1. amorphous C41P31Si21K7 oxide: ML-r2SCAN with HSE06's shift (remark: a learned potential made the glass; this method failed a lab check) predicted Tauc gap 6.6 eV
2. amorphous Si5Sb10Te83Se2: ML-r2SCAN with HSE06's shift (remark: a learned potential made the glass; this method failed a lab check) predicted Tauc gap 0.6 eV
3. amorphous B65Si35 oxynitride with 39% N: ML-r2SCAN with HSE06's shift (remark: a learned potential made the glass; this method failed a lab check) predicted Tauc gap 5.1 eV
4. amorphous 78ZrO2·22Al2O3: ML-r2SCAN with HSE06's shift (remark: a learned potential made the glass; this method failed a lab check) predicted Tauc gap 5.3 eV
5. amorphous 60TiO2·40HfO2: ML-r2SCAN with HSE06's shift (remark: a learned potential made the glass; this method failed a lab check) predicted Tauc gap 4.1 eV
6. amorphous Si0.86B0.14O0.754N0.784: ML-r2SCAN with HSE06's shift (remark: a learned potential made the glass; this method failed a lab check) predicted Tauc gap 5.0 eV
7. amorphous 25.8La2O3·42.8SiO2·31.4TiO2: ML-r2SCAN with HSE06's shift (remark: a learned potential made the glass; this method failed a lab check) predicted Tauc gap 4.6 eV
8. amorphous Al14S86: ML-r2SCAN with HSE06's shift (remark: a learned potential made the glass; this method failed a lab check) predicted Tauc gap 2.3 eV
9. amorphous 84.4SiO2·8.1Y2O3·7.5P2O5: ML-r2SCAN with HSE06's shift (remark: a learned potential made the glass; this method failed a lab check) predicted Tauc gap 6.9 eV
10. amorphous Al0.57Y0.29Si0.14O1.221N0.233: ML-r2SCAN with HSE06's shift (remark: a learned potential made the glass; this method failed a lab check) predicted Tauc gap 5.0 eV
11. amorphous Hf25Y34Te41: ML-r2SCAN with HSE06's shift (remark: a learned potential made the glass; this method failed a lab check) predicted Tauc gap 2.3 eV
12. amorphous As55S45: ML-r2SCAN with HSE06's shift (remark: a learned potential made the glass; this method failed a lab check) predicted Tauc gap 1.7 eV